Estimated by a model fitted to DFT

compound, space group, case, method, result
silicon, -, first-neighbour pair formed by a single Ag atom replacing Si and one Pd atom in place of a host Si atom, ML-estimated HSE06, binding energy of the +1 complex 1.55 eV
monoclinic Ga2O3, -, Ba_Ga-Cd_Ga complex, surrogate HSE06, binding energy with pair and constituents neutral 0.74 eV
cubic Y2O3, Ia-3, Ga on Y's site next to a vacancy of O, estimated HSE06, pair binding energy (Ga_Y(0) + v_O(+2) → Ga_Y–v_O(+2)) 1.07 eV
4H-SiC, P63mc, Be_i-H_i pair, ML-estimated HSE06, binding energy (positive if they attract) (Be_i(0) + H_i(-1) → Be_i–H_i(-1)) 0.57 eV